| Formula | Space group | Functional | Result |
|---|---|---|---|
| orthorhombic PdS2(001)/rhombohedral NaInS2(10-14) stack | - | ML-r²SCAN+rVV10 | interface dipole 0.0 eV |
| triclinic AuBe2F11Pd2Tl | P1 | ML-r²SCAN shifted to the HSE06 gap | refractive index at 589 nm 1.9 |